Machine-learning estimates, not calculations

At the estimated DFT-HSE06 level, a complex of an yttrium substitutional on tin and a molybdenum substitutional on tin (Y$_\text{Sn}$–Mo$_\text{Sn}$) in tetragonal SnO shows an E$_{bind}$ (energy cost of separating the pair) for Mo$_\text{Sn}^{2+}$ + Y$_\text{Sn}^{+}$ -> (Mo$_\text{Sn}$-Y$_\text{Sn}$)$^{3+}$ of -0.37 eV.

According to estimated DFT-HSE06, diffusion of indium-site tungsten via indium vacancies in bixbyite In$_2$O$_3$ [Ia$\bar{3}$] (neutral) has a migration barrier of 3.35 eV.

According to estimated DFT-HSE06, a complex of a substitutional palladium impurity and a substitutional chlorine impurity (Pd$_\text{Si}$–Cl$_\text{Si}$) in Si has an E$_{bind}$ (energy cost of separating the pair) for Cl$_\text{Si}^{+}$ + Pd$_\text{Si}^{0}$ -> (Cl$_\text{Si}$-Pd$_\text{Si}$)$^{+}$ of 2 eV.

According to surrogate DFT-HSE06, a complex of a lanthanum substitutional on hafnium and a silver substitutional on hafnium (La$_\text{Hf}$–Ag$_\text{Hf}$) in monoclinic HfO$_2$ (remark: shallow levels aren't counted) has a (2-/3-) triple acceptor level above the valence band of 2.25 eV.

At the estimated DFT-HSE06 level, a complex of the gallium self-interstitial and the fluorine interstitial (Ga$_\text{i}$–F$_\text{i}$) in GaN shows an E$_{bind}$ (energy cost of separating the pair) for neutral pair from neutral constituents of 3.63 eV.

At the ML-estimated DFT-HSE06 level, a complex of a manganese substitutional on zirconium and a lanthanum substitutional on zirconium (Mn$_\text{Zr}$–La$_\text{Zr}$) in monoclinic ZrO$_2$ shows an E$_{bind}$ (energy cost of separating the pair) for La$_\text{Zr}^{-}$ + Mn$_\text{Zr}^{2-}$ -> (La$_\text{Zr}$-Mn$_\text{Zr}$)$^{3-}$ of -0.17 eV.

At the ML-predicted DFT-HSE06 level, diffusion of carbon-site gold via carbon vacancies in 3C-SiC [F$\bar{4}$3m] (+1 charge state) shows a migration barrier of 4.53 eV.

According to ML-predicted DFT-r2SCAN, diffusion of interstitial oxygen in InP (-2 charge state) has a migration barrier of 1.84 eV.

At the ML-estimated DFT-HSE06 level, F on O's site next to interstitial vanadium (V, which isn't a vacancy) in wurtzite ZnO [P63mc] (remark: shallow levels aren't counted) shows a (4+/3+) transition level above the valence band of 0.78 eV.

According to ML-estimated DFT-HSE06, a complex of a tantalum substitutional on molybdenum and a calcium substitutional on molybdenum (Ta$_\text{Mo}$–Ca$_\text{Mo}$) in 2H-MoS$_2$ (remark: shallow levels aren't counted) has a (0/-) acceptor level below the conduction band of 1.23 eV.

According to estimated DFT-HSE06, a complex of a lithium substitutional on tungsten and a carbon substitutional on sulfur (Li$_\text{W}$–C$_\text{S}$) in tungstenite (WS$_2$) [P6$_3$/mmc] has an E$_{bind}$ (energy cost of separating the pair) for neutral pair from neutral constituents of 1.41 eV.

According to ML-DFT-HSE06, a complex of a substitutional sulfur impurity and a substitutional gallium impurity (S$_\text{C}$–Ga$_\text{C}$) in diamond (C) has an E$_{bind}$ (energy cost of separating the pair) for neutral pair from neutral constituents of 4.12 eV.

According to estimated DFT-HSE06, a complex of a vacancy on the aluminum sublattice and a tantalum substitutional on aluminum (V$_\text{Al}$–Ta$_\text{Al}$) in α-Al$_2$O$_3$ [R$\bar{3}$c] has an E$_{bind}$ (energy cost of separating the pair) for Ta$_\text{Al}^{2+}$ + V$_\text{Al}^{0}$ -> (Ta$_\text{Al}$-V$_\text{Al}$)$^{2+}$ of 1.06 eV.

According to estimated DFT-HSE06, Mn on Al's site next to Zn on Al's site in wurtzite AlN [P63mc] (remark: shallow levels aren't counted) has a (-/2-) double acceptor level below the conduction band of 2.59 eV.

According to ML-DFT-r2SCAN, diffusion of interstitial manganese in ordered zinc-blende InGaAs$_2$ [P$\bar{4}$m2] (+1 charge state) has a migration barrier of 0.4 eV.

At the surrogate DFT-HSE06 level, a complex of the sodium interstitial and a hafnium substitutional on magnesium (Na$_\text{i}$–Hf$_\text{Mg}$) in MgO (remark: shallow levels aren't counted) shows a (2+/+) double donor level above the valence band of 5.17 eV.

At the ML-DFT-HSE06 level, C on Sc's site next to I on O's site in cubic Sc2O3 [Ia-3] shows an E$_{bind}$ (energy cost of separating the pair) for C$_\text{Sc}^{+}$ + I$_\text{O}^{3+}$ -> (C$_\text{Sc}$-I$_\text{O}$)$^{4+}$ of 1.53 eV.

At the ML-DFT-HSE06 level, a complex of the beryllium interstitial and an antimony substitutional on yttrium (Be$_\text{i}$–Sb$_\text{Y}$) in C-type Y$_2$O$_3$ shows an E$_{bind}$ (energy cost of separating the pair) for Sb$_\text{Y}^{0}$ + Be$_\text{i}^{0}$ -> (Sb$_\text{Y}$-Be$_\text{i}$)$^{0}$ of 1.42 eV.

At the ML-predicted DFT-HSE06 level, a complex of the zinc self-interstitial and a hafnium substitutional on zinc (Zn$_\text{i}$–Hf$_\text{Zn}$) in ZnSe (remark: shallow levels aren't counted) shows a (2+/+) double donor level above the valence band of 1.92 eV.

According to ML-DFT-HSE06, a complex of a vacancy on the boron sublattice and a gallium substitutional on nitrogen (V$_\text{B}$–Ga$_\text{N}$) in hexagonal BN (remark: shallow levels aren't counted) has a (-/2-) double acceptor level above the valence band of 4.68 eV.

At the ML-estimated DFT-HSE06 level, interstitial Cu next to interstitial H in alpha-quartz SiO2 [P3221] shows an E$_{bind}$ (energy cost of separating the pair) for Cu$_\text{i}^{+}$ + H$_\text{i}^{+}$ -> (Cu$_\text{i}$-H$_\text{i}$)$^{2+}$ of -1.08 eV.

According to estimated DFT-HSE06, S on F's site next to interstitial C in CaF2 [Fm-3m] has an E$_{bind}$ (energy cost of separating the pair) for Fermi level at the conduction band minimum of -0.05 eV.

At the ML-predicted DFT-HSE06 level, I migration by the vacancy mechanism in GaP [F-43m] (zinc-blende, on P's site, paired with a vacancy of P, charge +1) shows a migration barrier of 3.08 eV.

At the ML-predicted DFT-HSE06 level, a complex of the hydrogen interstitial and a magnesium substitutional on cerium (H$_\text{i}$–Mg$_\text{Ce}$) in ceria (CeO$_2$) [Fm$\bar{3}$m] shows an E$_{bind}$ (energy cost of separating the pair) for neutral pair from neutral constituents of 3.02 eV.